Compound & Space group & Method & Remark & Result \\
\hline
P4/mmm MnPt(110) on Cmcm Ca3VN3(010) & - & ML-r²SCAN+rVV10 with HSE06 band edges & this method failed a lab check & electron Schottky barrier 0.9 eV \\
GaH$_3$N$_2$(100) surface & P4/m & ML-DFT-r2SCAN & - & IP 5.5 eV \\